Approximate values from a learned model for real and hypothetical materials

ML-HSE06 predicts that N on S's site in Mg2ZnS3 [Cc] (remark: further charges may be stable) has a (+/0) charge transition level above the VBM of 0.49 eV.

ML-HSE06 predicts that a native Ba interstitial in hexagonal LaBaKF6 [P-6] (remark: further charges may be stable) has a (+/0) charge transition level above the VBM of 8.26 eV.

ML-HSE06 predicts that a substitutional S impurity at the F site in cubic BaF2 [Fm-3m] (remark: further charges may be stable) has a (+/0) charge transition level above the VBM of 3.65 eV.

ML-HSE06 predicts that a substitutional F impurity at the O site in tetragonal YPO4 [I4_1/amd] (remark: further charges may be stable) has a (+/0) charge transition level above the VBM of 4.85 eV.

ML-r²SCAN+rVV10 with HSE06 band edges gives a substitutional Ti impurity at the Cu site in tetragonal AlInCu2Te4 [I-42m] (remark: further charges may be stable) a (+/0) charge transition level above the VBM of 0.99 eV.

ML-HSE06 predicts that a P antisite on the Al site in cubic Al4As3P [P-43m] (remark: further charges may be stable) has a (+/0) charge transition level above the VBM of 1.35 eV.

ML-HSE06 gives Fe on Mg's site in CdMg5O6 [C2/m] (remark: further charges may be stable) a (+/0) charge transition level above the VBM of 2.69 eV.

ML-HSE06 gives a substitutional Ho impurity at the Sb site in trigonal InSbSe [P3m1] (remark: further charges may be stable; 4f levels left out) a (+/0) charge transition level above the VBM of 0.16 eV.